Surrogate-model predictions

compound	symmetry	case	functional	remark	result
MgO	Fm-3m, no. 225	complex formed by magnesium-site scandium and a chromium interstitial (Sc<sub>Mg</sub>–Cr<sub>i</sub>)	surrogate hybrid DFT (HSE06)	shallow levels aren't counted	(+4/+3) transition level above the valence band 1.25 eV
cubic Y2O3	Ia-3	In on Y's site next to a vacancy of O	ML-predicted hybrid DFT (HSE06)	shallow levels aren't counted	(+2/+1) double donor level above the valence band 3.16 eV
α-quartz SiO2	P3221	C on Si's site next to K on Si's site	surrogate hybrid DFT (HSE06)	shallow levels aren't counted	(0/-1) acceptor level above the valence band 2.03 eV
zircon-type ZrSiO<sub>4</sub>	-	complex formed by silicon-site gallium and a manganese interstitial (Ga<sub>Si</sub>–Mn<sub>i</sub>)	estimated hybrid DFT (HSE06)	shallow levels aren't counted	(-1/-2) double acceptor level above the valence band 6.07 eV
cubic AlAs	-	complex formed by arsenic-site fluorine and aluminum-site tungsten (FAs–WAl)	ML-hybrid DFT (HSE06)	shallow levels aren't counted	(+3/+2) triple donor level above the valence band 0.33 eV
baddeleyite-type HfO<sub>2</sub>	-	complex formed by hafnium-site indium and hafnium-site lithium (InHf–LiHf)	surrogate hybrid DFT (HSE06)	shallow levels aren't counted	(-2/-4) transition level above the valence band 2.13 eV
ordered Hf<sub>0.5</sub>Zr<sub>0.5</sub>O<sub>2</sub>	Pc, no. 7	complex formed by hafnium-site lithium and zirconium-site tungsten (LiHf–WZr), an ordered alloy	ML-estimated hybrid DFT (HSE06)	shallow levels aren't counted	(-5/-6) transition level above the valence band 5.47 eV
baddeleyite (ZrO<sub>2</sub>)	-	complex formed by oxygen-site silicon and a chromium interstitial (Si<sub>O</sub>–Cr<sub>i</sub>)	estimated hybrid DFT (HSE06)	shallow levels aren't counted	(-1/-2) double acceptor level above the valence band 4.43 eV
bixbyite In<sub>2</sub>O<sub>3</sub>	-	complex formed by indium-site rhenium and indium-site tin (ReIn–SnIn)	ML-hybrid DFT (HSE06)	shallow levels aren't counted	(+3/+2) triple donor level above the valence band 2.02 eV
cubic diamond (C)	-	complex formed by substitutional magnesium and substitutional sodium (MgC–NaC)	ML-estimated hybrid DFT (HSE06)	shallow levels aren't counted	(-2/-3) triple acceptor level above the valence band 4.7 eV
corundum (Al<sub>2</sub>O<sub>3</sub>)	-	complex formed by aluminum-site calcium and oxygen-site fluorine (CaAl–FO)	estimated hybrid DFT (HSE06)	shallow levels aren't counted	(+1/0) donor level above the valence band 0.66 eV
zincblende GaAs	-	complex formed by gallium-site boron and a manganese interstitial (B<sub>Ga</sub>–Mn<sub>i</sub>)	ML-estimated hybrid DFT (HSE06)	shallow levels aren't counted	(+1/0) donor level above the valence band 0.86 eV
anatase TiO<sub>2</sub>	I4<sub>1</sub>/amd, no. 141	complex formed by titanium-site gallium and a potassium interstitial (Ga<sub>Ti</sub>–K<sub>i</sub>)	surrogate hybrid DFT (HSE06)	shallow levels aren't counted	(+1/0) donor level above the valence band 0.66 eV
antiferrodistortive SrTiO<sub>3</sub>	-	complex formed by strontium-site carbon and a strontium vacancy (CSr–VSr)	ML-predicted hybrid DFT (HSE06)	shallow levels aren't counted	(+2/0) transition level above the valence band 0.58 eV
rhombohedral LaAlO<sub>3</sub>	-	complex formed by aluminum-site germanium and aluminum-site silicon (GeAl–SiAl)	ML-estimated hybrid DFT (HSE06)	shallow levels aren't counted	(+2/+1) double donor level above the valence band 4.85 eV
wurtzite GaN	P6<sub>3</sub>mc, no. 186	complex formed by gallium-site carbon and gallium-site sodium (CGa–NaGa)	ML-predicted hybrid DFT (HSE06)	shallow levels aren't counted	(+1/0) donor level above the valence band 0.48 eV
ceria (CeO<sub>2</sub>)	-	complex formed by cerium-site aluminum and oxygen-site chlorine (AlCe–ClO)	ML-hybrid DFT (HSE06)	shallow levels aren't counted	(+4/+2) transition level above the valence band 0.64 eV
CaF<sub>2</sub>	Fm-3m, no. 225	complex formed by calcium-site magnesium and a sodium interstitial (Mg<sub>Ca</sub>–Na<sub>i</sub>)	ML-hybrid DFT (HSE06)	shallow levels aren't counted	(0/-1) acceptor level above the valence band 9.16 eV
HfSiO<sub>4</sub>	I4<sub>1</sub>/amd, no. 141	complex formed by silicon-site phosphorus and a nitrogen interstitial (P<sub>Si</sub>–N<sub>i</sub>)	ML-hybrid DFT (HSE06)	shallow levels aren't counted	(-3/-5) transition level above the valence band 7.08 eV
tetragonal rutile SnO<sub>2</sub>	-	complex formed by tin-site strontium and a tin vacancy (SrSn–VSn)	estimated hybrid DFT (HSE06)	shallow levels aren't counted	(0/-1) acceptor level above the valence band 1.59 eV
cuprite (Cu<sub>2</sub>O)	-	complex formed by copper-site cadmium and oxygen-site chlorine (CdCu–ClO)	ML-predicted hybrid DFT (HSE06)	shallow levels aren't counted	(+2/0) transition level above the valence band 0.56 eV
molybdenite (MoS<sub>2</sub>)	P6<sub>3</sub>/mmc, no. 194	complex formed by molybdenum-site lutetium and molybdenum-site niobium (LuMo–NbMo)	ML-predicted hybrid DFT (HSE06)	shallow levels aren't counted	(-1/-2) double acceptor level above the valence band 0.4 eV
diamond cubic Si	Fd-3m	Pt on Si's site next to Sc on Si's site	ML-predicted hybrid DFT (HSE06)	shallow levels aren't counted	(+1/0) donor level above the valence band 0.49 eV
zincblende ZnS	F-43m, no. 216	complex formed by sulfur-site carbon and zinc-site sodium (CS–NaZn)	ML-predicted hybrid DFT (HSE06)	shallow levels aren't counted	(+1/-1) transition level above the valence band 0.9 eV
zincblende InP	-	complex formed by antisite phosphorus on the indium sublattice and a fluorine interstitial (P<sub>In</sub>–F<sub>i</sub>)	estimated hybrid DFT (HSE06)	shallow levels aren't counted	(+1/-1) transition level above the valence band 1.24 eV
zincite (ZnO)	-	complex formed by zinc-site lanthanum and zinc-site antimony (LaZn–SbZn)	surrogate hybrid DFT (HSE06)	shallow levels aren't counted	(+4/+3) transition level above the valence band 1.12 eV
InGaZnO<sub>4</sub>	P2/m, no. 10	complex formed by gallium-site rhenium and a nitrogen interstitial (Re<sub>Ga</sub>–N<sub>i</sub>), an ordered alloy	estimated hybrid DFT (HSE06)	shallow levels aren't counted	(+3/+2) triple donor level above the valence band 1.67 eV
zincblende CdTe	-	complex formed by tellurium-site chlorine and a potassium interstitial (Cl<sub>Te</sub>–K<sub>i</sub>)	surrogate hybrid DFT (HSE06)	shallow levels aren't counted	(+2/0) transition level above the valence band 1.39 eV
beta-Ga<sub>2</sub>O<sub>3</sub>	C2/m, no. 12	complex formed by gallium-site calcium and a chromium interstitial (Ca<sub>Ga</sub>–Cr<sub>i</sub>)	surrogate hybrid DFT (HSE06)	shallow levels aren't counted	(+3/+2) triple donor level above the valence band 0.22 eV
sinoite (Si<sub>2</sub>N<sub>2</sub>O)	-	complex formed by silicon-site niobium and a manganese interstitial (Nb<sub>Si</sub>–Mn<sub>i</sub>)	estimated hybrid DFT (HSE06)	shallow levels aren't counted	(-1/-2) double acceptor level above the valence band 6.28 eV
2H-WS2	P63/mmc	Mg on W's site next to O on S's site	estimated hybrid DFT (HSE06)	shallow levels aren't counted	(0/-1) acceptor level above the valence band 0.35 eV
hexagonal La<sub>2</sub>O<sub>3</sub>	P-3m1, no. 164	complex formed by lanthanum-site iron and lanthanum-site molybdenum (FeLa–MoLa)	estimated hybrid DFT (HSE06)	shallow levels aren't counted	(-3/-4) transition level above the valence band 4.77 eV